Estimated by a model fitted to DFT

| Formula | System | Theory | Binding energy for E_F pinned at the conduction band's bottom [eV] |
|---|---|---|---|
| monoclinic HfO2 | substitutional P on the Hf site paired with Zr on the Hf sublattice at nearest-neighbour distance | ML-HSE06 | 0.02 |